Machine-learning estimates, not calculations

ML-r2SCAN+rVV10 predicts that a PaAs(100) [Fm-3m]/Mg3NF3(100) [Pm-3m] stack (remark: this method failed a lab check: work of separation) has an interfacial work of separation of 1.95 J m⁻².

ML-r2SCAN+rVV10 predicts that Pm-3m VTc(110) on I4/mcm Co2B(110) has an interfacial work of separation of 5.31 J m⁻².

ML-r2SCAN+rVV10 gives a PtSi(011) [Pnma]/Ni5Ge3(110) [C2] stack an interfacial work of separation of 3.03 J m⁻².

ML-r2SCAN+rVV10 predicts that a Pd5B2(201) [C2/c]/AuSn4(010) [Ccce] stack has an interfacial work of separation of 2.19 J m⁻².

ML-r2SCAN+rVV10 predicts that a NdHg(110) [Pm-3m]/Nb3Te4(10-10) [P63/m] stack has an interfacial work of separation of 1.54 J m⁻².

ML-r2SCAN+rVV10 predicts that Mo(110) on Si2N2O(110) (sinoite structure) (remark: this method failed its lab check) has an interfacial work of separation of 2.53 J m⁻².

ML-r2SCAN+rVV10 gives P6222 NbGe2(0001) on F-43m AlSb(111)A (remark: this method failed a lab check: work of separation) an interfacial work of separation of 1.51 J m⁻².

ML-r2SCAN+rVV10 predicts that Pm-3m TaIr3(111) on P63/mmc Ti(10-10) has an interfacial work of separation of 5.32 J m⁻².

ML-r2SCAN+rVV10 predicts that P6/mmm SrAg5(0001) on P63/mmc Hf(10-10) has an interfacial work of separation of 2.79 J m⁻².

ML-r2SCAN+rVV10 gives a Rh(100) [Fm-3m]/ZnGa2Se4(100) [I-4] stack (remark: this method failed a lab check: work of separation) an interfacial work of separation of 2.34 J m⁻².

ML-r2SCAN+rVV10 predicts that a TaO2(100) [P42/mnm]/Nb3Ge(110) [Pm-3n] stack has an interfacial work of separation of 2.3 J m⁻².

ML-r2SCAN+rVV10 predicts that a KBr(110) [Fm-3m]/CaZn2P2(10-11) [P-3m1] stack has an interfacial work of separation of 0.41 J m⁻².

ML-r2SCAN+rVV10 gives Pm-3m ScAl3(100) on Fm-3m HfN(100) an interfacial work of separation of 2 J m⁻².

ML-r2SCAN+rVV10 predicts that a FePd(101) [P4/mmm]/PdF4(100) [Fdd2] stack (remark: this method failed a lab check: work of separation) has an interfacial work of separation of 4 J m⁻².

ML-r2SCAN+rVV10 predicts that a PdCoO2(0001) [R-3m]/Mo2B(101) [I4/mcm] stack has an interfacial work of separation of 5.16 J m⁻².

ML-r2SCAN+rVV10 gives a HfSi2(010) [Cmcm]/NiO(100) [Fm-3m] stack (remark: this method failed a lab check: work of separation) an interfacial work of separation of 1.3 J m⁻².

ML-r2SCAN+rVV10 gives a Ni(001) coating on TiSi2(001) (C54 type) (remark: this method has passed no lab check, and failed one on pairs that react) an interfacial work of separation of 5.1 J m⁻².

ML-r2SCAN+rVV10 gives a Ca2Ta2O7(100) [Fd-3m]/SrMoO4(001) [I41/a] stack an interfacial work of separation of 1.2 J m⁻².

ML-r2SCAN+rVV10 gives a Ni3N(0001) [P6322]/SrAgP(0001) [P63/mmc] stack (remark: this method failed a lab check: work of separation) an interfacial work of separation of 2.5 J m⁻².

ML-r2SCAN+rVV10 predicts that a RbCaF3(110) [Pm-3m]/MgCl2(0001) [P-3m1] stack has an interfacial work of separation of 0.2 J m⁻².

ML-r2SCAN+rVV10 predicts that a CdZnTe2(112) [P-4m2] [zincblende (110)]/BaAu2P4(001) [Fddd] stack has an interfacial work of separation of 0.66 J m⁻².

ML-r2SCAN+rVV10 predicts that Fm-3m ZrN(100) on Fm-3m TaC(100) has an interfacial work of separation of 3.49 J m⁻².

ML-r2SCAN+rVV10 gives a VIr3(100) [Pm-3m]/ZnO(10-10) [P63mc] stack (remark: this method failed a lab check: work of separation) an interfacial work of separation of 2.63 J m⁻².

ML-r2SCAN+rVV10 gives a CrB(111) [Cmcm]/YCu5(10-10) [P6/mmm] stack an interfacial work of separation of 3.53 J m⁻².

ML-r2SCAN+rVV10 predicts that Fm-3m LiF(100) on P4/nmm BiOBr(001) has an interfacial work of separation of 0.22 J m⁻².

ML-r2SCAN+rVV10 predicts that a ScAl3(110) [Pm-3m]/NbIr(110) [P4/mmm] stack has an interfacial work of separation of 4.06 J m⁻².

ML-r2SCAN+rVV10 gives an YCu5(10-10) [P6/mmm]/CoSi2(111) [Fm-3m] stack an interfacial work of separation of 2.95 J m⁻².

ML-r2SCAN+rVV10 gives a HfMo2(100) [Fd-3m]/CoGe(100) [C2/m] stack an interfacial work of separation of 4.79 J m⁻².

ML-r2SCAN+rVV10 predicts that a Sr2Ge(001) [Pnma]/Cu2ZnGeS4(001) [I-42m] stack has an interfacial work of separation of 1.2 J m⁻².

ML-r2SCAN+rVV10 predicts that a KLaS2(10-14) [R-3m]/Na3OCl(100) [Pm-3m] stack has an interfacial work of separation of 1.41 J m⁻².

ML-r2SCAN+rVV10 gives a PtSi(101) [Pnma]/CuRhO2(10-14) [R-3m] stack (remark: this method failed a lab check: work of separation) an interfacial work of separation of 2.6 J m⁻².

ML-r2SCAN+rVV10 gives Cmcm YGe(111) on R-3m LiPb(10-11) an interfacial work of separation of 1.24 J m⁻².